| Crystal | Space group | Case | Theory | Result |
|---|---|---|---|---|
| In0.375Ga0.625As0.4375P0.5625/In0.3125Ga0.6875P on AlAs0.0625P0.9375(001) | - | - | ML-HSE06+SOC | predicted E_g(second layer) 2.04 eV |
| Au8Al3 | C2/m, No. 12 | - | ML-DFT (r2SCAN) | interband contribution to ε_2 at 1.5 eV 23.9 |
| Nd6Mo2O15 | P31m, No. 157 | - | ML-DFT (r2SCAN) | specific isochoric heat capacity c_v at T = 298 K 0.355 J/g·K |
| La2Co3As4 | P-4m2, No. 115 | - | ML-DFT (r2SCAN) | specific isochoric heat capacity c_v at T = 298 K 0.283 J/g·K |
| AgPmTiS4 | Imma, No. 74 | at 300 kelvin | ML-DFT (r2SCAN) | frequency at 90% cumulative lattice thermal conductivity 140 cm-1 |
| AgNiFeSnO5 | Pca2_1, No. 29 | - | ML-r2SCAN+U | average phonon frequency 327 cm-1 |
| Nb6CP2 | C2/m, No. 12 | - | ML-DFT (r2SCAN) | transverse contraction ratio 0.281 |
| ZrPtGa2 | Cmcm, No. 63 | - | ML-DFT (r2SCAN) | elastic tensor component C66 53.1 GPa |